Surrogate-model predictions

Q: What does surrogate hybrid DFT (HSE06) give for lanthanum replacing gallium adjacent to manganese replacing gallium in monoclinic gallia?
A: The complex binding energy for neutral pair from neutral constituents (> 0 is attractive) is 0.22 eV.

Task: estimate the ML-DFT (r2SCAN) result for diffusion of the S_Cu-v_Cu complex in fcc copper [Fm-3m, No. 225].
Answer: migration barrier 0.83 eV

Q: What does ML-predicted hybrid DFT (HSE06) give for aluminum replacing zinc adjacent to beryllium replacing zinc in zinc-blende ZnSe?
A: The complex binding energy for Fermi energy at the conduction band edge (> 0 is attractive) is 0.07 eV.

Q: What does ML-hybrid DFT (HSE06) give for an interstitial copper atom adjacent to an interstitial copper atom in α-quartz silicon dioxide (remark: shallow levels aren't counted)?
A: The (0/2+) charge transition level above the VBM is 4.11 eV.

Task: estimate the ML-estimated hybrid DFT (HSE06) result for a missing hafnium atom adjacent to an interstitial iron atom in ferroelectric orthorhombic hafnium dioxide.
Answer: complex binding energy for neutral pair from neutral constituents (> 0 is attractive) 7.27 eV

Task: estimate the estimated DFT (r2SCAN) result for Bi_i migration in rock-salt magnesia [Fm-3m, No. 225] (charge state +1).
Answer: migration barrier 1.14 eV

Q: What does surrogate hybrid DFT (HSE06) give for Ca on Sn's site next to Ti on Sn's site in rutile SnO2 [P42/mnm]?
A: The complex binding energy for Ca_Sn[0] + Ti_Sn[+] ⇌ (Ca_Sn–Ti_Sn)[+] (> 0 is attractive) is 1.1 eV.

Task: estimate the estimated hybrid DFT (HSE06) result for Ta on Al's site next to interstitial Na in α-Al2O3 [R-3c] (remark: shallow levels aren't counted).
Answer: (2+/3+) charge transition level above the VBM 4.2 eV

Task: estimate the ML-estimated hybrid DFT (HSE06) result for copper replacing carbon adjacent to fluorine replacing carbon in 4H-silicon carbide.
Answer: complex binding energy for Cu_C[2-] + F_C[+] ⇌ (Cu_C–F_C)[-] (> 0 is attractive) 2.48 eV

Q: What does ML-estimated DFT (r2SCAN) give for Pd_i migration in diamond-cubic carbon [Fd-3m, No. 227] (charge state +1)?
A: The migration barrier is 2.14 eV.

Q: What does surrogate hybrid DFT (HSE06) give for zinc replacing aluminum adjacent to an interstitial chlorine atom in wurtzite aluminum nitride [P63mc, No. 186]?
A: The complex binding energy for Zn_Al[-] + Cl_i[+] ⇌ (Zn_Al–Cl_i)[0] (> 0 is attractive) is 1.14 eV.

Task: estimate the ML-predicted hybrid DFT (HSE06) result for Na on Hf's site next to interstitial Be in HfZrO4 [Pc] (an ordered alloy).
Answer: complex binding energy for neutral pair from neutral constituents (> 0 is attractive) 7.39 eV

Q: What does surrogate hybrid DFT (HSE06) give for copper replacing titanium adjacent to potassium replacing titanium in anatase (titania)?
A: The complex binding energy for neutral pair from neutral constituents (> 0 is attractive) is 1.49 eV.

Task: estimate the ML-predicted hybrid DFT (HSE06) result for C on O's site next to F on O's site in rutile GeO2 [P42/mnm] (remark: shallow levels aren't counted).
Answer: (0/+) charge transition level below the CBM 1.91 eV

Q: What does ML-estimated DFT (r2SCAN) give for Zn migration by the vacancy mechanism in CoSi2 [Fm-3m] (fluorite-type, on Si's site, paired with a vacancy of Si)?
A: The migration barrier is 1.83 eV.

Task: estimate the ML-predicted DFT (r2SCAN) result for Mn_i migration in wurtzite gallium(III) nitride [P63mc, No. 186] (charge state +3).
Answer: migration barrier 1.31 eV

Task: estimate the surrogate DFT (r2SCAN) result for Li_i migration in bulk 2H-tungsten disulphide [P63/mmc, No. 194] (charge state +1).
Answer: migration barrier 0.6 eV

Q: What does estimated hybrid DFT (HSE06) give for Sc on B's site next to interstitial F in BN [F-43m]?
A: The complex binding energy for Sc_B[0] + F_i[0] ⇌ (Sc_B–F_i)[0] (> 0 is attractive) is 1.11 eV.

Task: estimate the ML-estimated hybrid DFT (HSE06) result for hafnium replacing molybdenum adjacent to sodium replacing molybdenum in 2H-molybdenum(IV) sulfide [P63/mmc, No. 194].
Answer: complex binding energy for Fermi energy at mid-gap (> 0 is attractive) 0.32 eV

Q: What does estimated hybrid DFT (HSE06) give for W migration by the interstitial mechanism in BeO [P63mc] (wurtzite, charge 0)?
A: The migration barrier is 1.62 eV.

Q: What does ML-estimated hybrid DFT (HSE06) give for beryllium replacing gallium adjacent to a missing gallium atom in zinc-blende gallium(III) phosphide [F-43m, No. 216]?
A: The complex binding energy for Be_Ga[-] + v_Ga[-] ⇌ (Be_Ga–v_Ga)[2-] (> 0 is attractive) is -0.11 eV.

Q: What does ML-predicted hybrid DFT (HSE06) give for phosphorus replacing gallium adjacent to a missing gallium atom in zinc-blende gallium(III) arsenide?
A: The complex binding energy for P_Ga[2+] + v_Ga[3-] ⇌ (P_Ga–v_Ga)[-] (> 0 is attractive) is 1.82 eV.

Q: What does ML-estimated hybrid DFT (HSE06) give for B on Ga's site next to Si on O's site in InGaZnO4 [P2/m] (an ordered alloy) (remark: shallow levels aren't counted)?
A: The (2+/4+) charge transition level above the VBM is 1.63 eV.

Task: estimate the surrogate hybrid DFT (HSE06) result for oxygen replacing nitrogen adjacent to an interstitial chromium atom in beta-silicon nitride.
Answer: complex binding energy for O_N[+] + Cr_i[+] ⇌ (O_N–Cr_i)[2+] (> 0 is attractive) -0.52 eV